# Estimates from a network trained on simulations

We ran ML-r2SCAN meta-GGA on the TiN–ZnS(001) interface and found that its interface energy is 1.24 J/m².
We ran ML-r2SCAN meta-GGA on CaGe2 on AlAs(110) and found that its interface energy is -0.05 J/m².
When the Tb–AlN(10-10) interface is calculated with ML-r2SCAN meta-GGA, the interface energy is 0.42 J/m².
We ran ML-r2SCAN meta-GGA on the ZrVSi–ZnO(000-1) interface and found that its interface energy is -2.84 J/m².
We ran ML-r2SCAN meta-GGA on MoIr on AlGaSb2(110) and found that its interface energy is 0.83 J/m².
We ran ML-r2SCAN meta-GGA on Ir on AlAs(110) and found that its interface energy is 0.79 J/m².
When the HfNi2Si2–ZnO(10-10) interface is calculated with ML-r2SCAN meta-GGA, the interface energy is -0.12 J/m².
We ran ML-r2SCAN meta-GGA on the TiRe–BP(001) interface and found that its interface energy is 0.89 J/m².